Surrogate-model predictions

ML-HSE06 gives Lu substituting for Hf as a nearest neighbour of Sr at a site normally held by Hf in ferroelectric orthorhombic HfO2 a binding energy (positive if they attract) (Lu_Hf(-1) + Sr_Hf(-2) → Lu_Hf–Sr_Hf(-3)) of -0.3 eV. ML-predicted HSE06 predicts that one Zr atom in place of a host Ga atom directly beside Ta at a site normally held by Ga in β-Ga2O3 has a binding energy at E_F = the conduction band's bottom of 0.18 eV.